ML estimates for known or invented materials

| formula | method | remark | electron Schottky barrier [eV] |
|---|---|---|---|
| AlN(0001)/LaNi3 interface | ML-r2SCAN with HSE06 band edges | this method failed a lab check | 2.65 |
| InAlAs2(001)/LuSi interface | ML-r2SCAN with HSE06 band edges | this method failed a lab check | 0.32 |
| Si(001)/RuSb interface | ML-r2SCAN with HSE06 band edges | this method failed a lab check | 0.54 |
| InP(001)/Nb3In interface | ML-r2SCAN with HSE06 band edges | this method failed a lab check | 0.33 |
| O-terminated diamond(001)/ScAu interface | ML-r2SCAN with HSE06 band edges | this method failed a lab check | 3.66 |
| Zr3Au on AlGaN2(10-10) | ML-r2SCAN with HSE06 band edges | this method failed a lab check | 1.55 |
| ZrPt3 on F-terminated diamond(001) | ML-r2SCAN with HSE06 band edges | this method failed a lab check | 1.14 |
| Si(001)/TaNi3 interface, with interfacial Zr | ML-r2SCAN with HSE06 band edges | this method failed a lab check | 0.46 |
| Pt3In on Si(111) | ML-r2SCAN with HSE06 band edges | this method failed a lab check | 0.72 |
| Si(001)/Nb2AlC interface | ML-r2SCAN with HSE06 band edges | this method failed a lab check | 0.29 |
| InAlAs2(001)/Yb3Ge5 interface | ML-r2SCAN with HSE06 band edges | this method failed a lab check | 0.19 |
| GaSb(001)/Ni2B interface | ML-r2SCAN with HSE06 band edges | this method failed a lab check | 0.41 |
| Ge(111)/GdSi interface | ML-r2SCAN with HSE06 band edges | this method failed a lab check; 4f levels left out | 0.43 |
| O-terminated diamond(110)/V3Pd interface | ML-r2SCAN with HSE06 band edges | this method failed a lab check | 2.87 |
| AlN(0001)/CuAl interface | ML-r2SCAN with HSE06 band edges | this method failed a lab check | 2.45 |
| CdS(0001)/Nb3Ge interface | ML-r2SCAN with HSE06 band edges | this method failed a lab check | -0.12 |
| Si(001)/Pd3Sn interface, with interfacial Te | ML-r2SCAN with HSE06 band edges | this method failed a lab check | 0.42 |
| 6H-SiC(0001)/Zr2Pd interface | ML-r2SCAN with HSE06 band edges | this method failed a lab check | 0.87 |
| RhSn2 on InGaP2(001) | ML-r2SCAN with HSE06 band edges | this method failed a lab check | 0.93 |
| GaN(0001)/Tb interface | ML-r2SCAN with HSE06 band edges | this method failed a lab check; 4f levels left out | 1.01 |
| Si(111)/PtSn interface | ML-r2SCAN with HSE06 band edges | this method failed a lab check | 0.72 |
| TiCu on AlGaN2(000-1) | ML-r2SCAN with HSE06 band edges | this method failed a lab check | 1.27 |
| GaN(10-10)/Mg2Y interface | ML-r2SCAN with HSE06 band edges | this method failed a lab check | 0.83 |
| Si(111)/ZrZn2 interface | ML-r2SCAN with HSE06 band edges | this method failed a lab check | 0.32 |